compound; symmetry; case; method; remark; result
Ag2RaSiTe4; I-4; -; ML-r2SCAN; -; high-frequency relative permittivity 8.1
ScBe4Al; F-43m; (111) surface; ML-r2SCAN; -; E_surf 1.78 J/m^2
TaPd₂/CdSe(101̄0) metal-semiconductor junction; -; -; ML-r2SCAN with HSE06 band edges; this method failed a lab check; n-SBH -0.07 eV
KNa₅In₆S₁₂(100) surface; P4/nbm, tetragonal; -; ML-r2SCAN+rVV10; -; VBM depth below vacuum 6.01 eV
Au₃As₂Sn; Pmma, orthorhombic; -; ML-r2SCAN; -; heat of formation -0.02 eV atom⁻¹
Au₄Be₃; P4/mmm, tetragonal; -; ML-r2SCAN; -; predicted bandgap 0.00 eV
C₉H₁₁Br₂NO₂; P1̄, triclinic; point defect Va_Br; ML-HSE06; further charges may be stable; trap level Et − Ev (+/0) 1.58 eV
BSeF; Cmcm; (110) surface; ML-r2SCAN; -; E_surf 0.06 J/m^2
a-B₀.₆Tm₀.₄O₁.₅/4H-SiC; -; -; ML-r2SCAN with hybrid band edges; "a learned potential made the glass; this method failed a lab check; 4f levels left out"; conduction band offset (CBO, B₀.₆Tm₀.₄O₁.₅ relative to 4H-SiC) 1.73 eV
amorphous Sn57Ti25Si18 oxide; -; -; ML-r2SCAN+rVV10; a learned potential made the glass; formation energy -2.32 eV atom⁻¹
Ca(111) deposited on rock salt-type NbN(001); -; -; ML-r2SCAN+rVV10; this method failed a lab check; interface separation energy 1.55 J/m^2
Co3Ag on amorphous Al2O3 with 7 O/nm² between them; -; -; ML-r2SCAN; "a learned potential made the glass; this method failed a lab check"; effective workfunction Φ_eff 5.54 eV
VIr3 on Ga2AsP(001); -; -; ML-r2SCAN with HSE06 band edges; this method failed a lab check; n-SBH 0.98 eV
Mo3Pd on amorphous ZrO2; -; -; ML-r2SCAN; a learned potential made the glass; unrelaxed work of separation 2.38 J/m^2
Al2Te3; P21/c; F on Te's site; an ML model of the study of a defect (r2SCAN+rVV10, against HSE06's band edges, with one trapped carrier's self-interaction removed); further charges may be stable; energy of formation of the defect with the Fermi energy at the gap centre, in the growth limit that favours it 1.72 eV
melt-quenched amorphous Ga₁₄Ge₉Se₅₄Si₂₃; -; -; ML-r2SCAN+rVV10; a learned potential made the glass; E-modulus 30.0 GPa
BaSrTi₂O₆(100) [perovskite (110)]/monoclinic BiVO₄(010) interface; -; -; ML-r2SCAN+rVV10 with HSE06 band edges; -; valence band discontinuity ΔEv (positive if higher in BaSrTi₂O₆) -0.02 eV
Ag₂O(100) contacted by NbSe₂(0001); -; -; ML-r2SCAN+rVV10 with HSE06 band edges; this method failed a lab check; n-SBH 0.46 eV
melt-quenched amorphous In₀.₃₉Zn₀.₃₁Sn₀.₃O₁.₄₉; -; -; ML-r2SCAN; a learned potential made the glass; static relative permittivity 15.3
BiSbSe2S; R3m; -; ML-r2SCAN+rVV10; without LO-TO splitting; highest phonon wavenumber at q = 0 (without LO–TO splitting) 240 cm^-1
O4SbYb; P2_1/c, monoclinic; Sb on the Yb site, in the growth that favours it most; ML-r2SCAN with HSE06 band edges; further charges may be stable; energy of defect formation with the Fermi level at the gap centre 0.71 eV
amorphous B73Co16Hf11 oxide; -; -; ML-r2SCAN+rVV10; a learned potential made the glass; formation energy -2.60 eV atom⁻¹
melt-quenched amorphous ZrLiOxNy (Zr:Li = 52:48, O:N = 89:11); -; -; ML-r2SCAN; a learned potential made the glass; static relative permittivity 19.0
ZnMoTeO₆; P2₁2₁2, orthorhombic; point defect Al_Zn; ML-r2SCAN+rVV10 with HSE06 band edges; further charges may be stable; trap level Et − Ev (+/0) 3.34 eV